| compound | space group | system | theory | remark | result |
|---|---|---|---|---|---|
| TiN(001) on LiCl(110) (rock salt structure) | - | - | ML-r²SCAN+rVV10 | this method failed a lab check | work of separation 0.47 J/m² |
| rhombohedral Mg4Pt2Zn | R-3m | - | ML-r2SCAN | - | shear modulus 33.4 GPa |
| rhombohedral GaGe8As | R3m | (01-12)-oriented surface, from the bulk band edges | ML-HSE06 | - | ionization potential 4.79 eV |
| amorphous Si0.88B0.07Al0.05O1.25N0.46 | - | - | ML-r²SCAN+rVV10 | a learned potential made the glass | density 2.45 g/cm³ |
| TiC/SiGe(001) contact | - | - | ML-r²SCAN with HSE06 band edges | this method failed a lab check | electron barrier 0.53 eV |
| hexagonal Zn3Mg3RhPt2 | P-62m | - | ML-r2SCAN | - | energy of formation -0.58 eV per atom |
| amorphous ZnO–GeO2–HfO2 (65 mol% ZnO, 19 mol% GeO2, 16 mol% HfO2) | - | - | ML-r2SCAN | a learned potential made the glass | static dielectric constant 13.3 |
| rhombohedral Ba3ZnPtO6 | R-3c | N_O | ML-HSE06 | further charges may be stable | transition level above valence band (+1/0) 0.76 eV |